Machine-learning estimates for known or invented materials (not calculations).

[an ML model of a learned potential] amorphous Sb30Ge25Se45: dens. = 5.09 g/cm³
[an ML model of a learned potential] SiAsSbSe glass (atomic ratio Si:As:Sb:Se = 13:27:7:53): dens. = 3.95 g/cm³
[an ML model of a learned potential] SiSbSe glass (atomic ratio Si:Sb:Se = 45:34:21): dens. = 4.42 g/cm³
[an ML model of a learned potential] Al–Si–Ti–O glass (26 at.% Al, 9.8 at.% Si, 1.9 at.% Ti and 62.3 at.% O): dens. = 2.73 g/cm³
[an ML model of a learned potential] Si–Sc–Y–O–N glass (23.2 at.% Si, 10.1 at.% Sc, 4.1 at.% Y, 51.9 at.% O and 10.6 at.% N): dens. = 3.12 g/cm³
[an ML model of a learned potential] GeAsTeSe glass (atomic ratio Ge:As:Te:Se = 10:18:30:42): dens. = 4.66 g/cm³
[an ML model of a learned potential] Al–Si–Y–O glass (26.3 at.% Al, 9.2 at.% Si, 2.7 at.% Y and 61.8 at.% O): dens. = 2.93 g/cm³
[an ML model of a learned potential] amorphous Sb27Si17Ge6Te31Se19: dens. = 4.79 g/cm³
[an ML model of a learned potential] Si–Y–Ta–Sr–O glass (18.3 at.% Si, 8.6 at.% Y, 5.5 at.% Ta, 2.1 at.% Sr and 65.5 at.% O): dens. = 4.07 g/cm³
[an ML model of a learned potential] Al–O–N glass (44.4 at.% Al, 33.3 at.% O and 22.2 at.% N): dens. = 2.99 g/cm³
[an ML model of a learned potential] amorphous As52La48 oxide: dens. = 5.05 g/cm³
[an ML model of a learned potential] SiAs glass (atomic ratio Si:As = 56:44): dens. = 3.81 g/cm³
[an ML model of a learned potential] Sr–Si–Ta–O glass (19.2 at.% Sr, 16.9 at.% Si, 3.1 at.% Ta and 60.8 at.% O): dens. = 4.03 g/cm³
[an ML model of a learned potential] amorphous Si90Sc10 oxide: dens. = 2.27 g/cm³
[an ML model of a learned potential] Si–Ti–O–N glass (32.9 at.% Si, 3.3 at.% Ti, 46.6 at.% O and 17.2 at.% N): dens. = 2.55 g/cm³
[an ML model of a learned potential] GeSbSeS glass (atomic ratio Ge:Sb:Se:S = 16:8:69:7): dens. = 4.12 g/cm³
[an ML model of a learned potential] amorphous Ga20Ge3Se77: dens. = 4.35 g/cm³
[an ML model of a learned potential] amorphous Al68Mg19Si13 oxide: dens. = 2.80 g/cm³
[an ML model of a learned potential] La–Ta–Si–O glass (18.7 at.% La, 10.7 at.% Ta, 5.2 at.% Si and 65.3 at.% O): dens. = 6.09 g/cm³
[an ML model of a learned potential] Al–Si–O–N glass (25 at.% Al, 16 at.% Si, 37.7 at.% O and 21.2 at.% N): dens. = 2.86 g/cm³
[an ML model of a learned potential] amorphous Sb52Al25Ta18Ti5 oxynitride with 36% N: dens. = 5.43 g/cm³
[an ML model of a learned potential] GaSiSe glass (atomic ratio Ga:Si:Se = 3:22:75): dens. = 3.41 g/cm³
[an ML model of a learned potential] AsSbTe glass (atomic ratio As:Sb:Te = 17:11:72): dens. = 5.80 g/cm³
[an ML model of a learned potential] Mg–Y–Si–O glass (17.1 at.% Mg, 15.8 at.% Y, 8.8 at.% Si and 58.3 at.% O): dens. = 3.93 g/cm³